{"formula": "junction between β-Al1.25In0.25Ga0.5O3 and β-(AlxIn1−x)2O3 (x = 0.75) (substrate: β-Al0.25Ga1.75O3(001))", "xc": "an ML model of a dielectric-dependent hybrid + SOC", "remark": "this method failed a lab check", "ΔEv (β-Al1.25In0.25Ga0.5O3 relative to β-Al1.5In0.5O3) [eV]": 0.0}
{"formula": "KNbO3/NaTa0.5Sb0.5O3 on BiAl0.25Sc0.75O3(001)", "xc": "an ML model of a dielectric-dependent hybrid + SOC", "remark": "this method failed a lab check", "ΔEv (KNbO3 relative to NaTa0.5Sb0.5O3) [eV]": 0.6}
{"formula": "junction between β-(AlxGa1−x)2O3 (x = 0.25) and β-Al0.75In0.5Ga0.75O3 (substrate: β-Al1.5Ga0.5O3(−201))", "xc": "an ML model of a dielectric-dependent hybrid + SOC", "remark": "this method failed a lab check", "ΔEv (β-Al0.5Ga1.5O3 relative to β-Al0.75In0.5Ga0.75O3) [eV]": -0.4}
{"formula": "junction between BiAlxSc1−xO3 (x = 0.25) and AgNbxSb1−xO3 (x = 0.25) (substrate: SrTiO3(001))", "xc": "an ML model of a dielectric-dependent hybrid + SOC", "remark": "this method failed a lab check", "ΔEv (BiAl0.25Sc0.75O3 relative to AgNb0.25Sb0.75O3) [eV]": 0.4}
{"formula": "KSbO3/La0.5Bi0.5ScO3 on BaTiO3(001)", "xc": "an ML model of a dielectric-dependent hybrid + SOC", "remark": "this method failed a lab check", "ΔEv (KSbO3 relative to La0.5Bi0.5ScO3) [eV]": -1.2}
{"formula": "junction between NaTaxNb1−xO3 (x = 0.25) and SrZrxTi1−xO3 (x = 0.75) (substrate: Ba0.5Pb0.5TiO3(001))", "xc": "an ML model of a dielectric-dependent hybrid + SOC", "remark": "this method failed a lab check", "ΔEv (NaTa0.25Nb0.75O3 relative to SrZr0.75Ti0.25O3) [eV]": 0.3}
{"formula": "junction between NaxAg1−xTaO3 (x = 0.5) and strontium hafnate (substrate: SrSnO3(001))", "xc": "an ML model of a dielectric-dependent hybrid + SOC", "remark": "this method failed a lab check", "ΔEv (Na0.5Ag0.5TaO3 relative to SrHfO3) [eV]": 0.9}
{"formula": "SrGeO3/K0.5Na0.5NbO3 on KTa0.75Sb0.25O3(001)", "xc": "an ML model of a dielectric-dependent hybrid + SOC", "remark": "this method failed a lab check", "ΔEv (SrGeO3 relative to K0.5Na0.5NbO3) [eV]": 0.2}
{"formula": "junction between β-(AlxGa1−x)2O3 (x = 0.625) and β-Al1.25In0.25Ga0.5O3 (substrate: β-Al1.5In0.5O3(−201))", "xc": "an ML model of a dielectric-dependent hybrid + SOC", "remark": "this method failed a lab check", "ΔEv (β-Al1.25Ga0.75O3 relative to β-Al1.25In0.25Ga0.5O3) [eV]": -0.2}
{"formula": "junction between YxBi1−xInO3 (x = 0.5) and BaxSr1−xTiO3 (x = 0.5) (substrate: Ba0.5Pb0.5TiO3(001))", "xc": "an ML model of a dielectric-dependent hybrid + SOC", "remark": "this method failed a lab check", "ΔEv (Y0.5Bi0.5InO3 relative to Ba0.5Sr0.5TiO3) [eV]": 0.6}
{"formula": "junction between LaScxY1−xO3 (x = 0.75) and lanthanum scandate (substrate: YLuO3(001))", "xc": "an ML model of a dielectric-dependent hybrid + SOC", "remark": "this method failed a lab check", "ΔEv (LaSc0.75Y0.25O3 relative to LaScO3) [eV]": 0.0}
{"formula": "junction between yttrium indium oxide and silver niobate (substrate: NdScO3(001))", "xc": "an ML model of a dielectric-dependent hybrid + SOC", "remark": "this method failed a lab check", "ΔEv (YInO3 relative to AgNbO3) [eV]": -0.7}